Rh8Al2S (Immm)
functional: ML-r2SCAN
imaginary part of the interband dielectric function at 2 eV: 30.8

ScMgZnAl intermetallic (F-43m, No. 216)
functional: ML-r2SCAN
imaginary part of the interband dielectric function at 2 eV: 17.7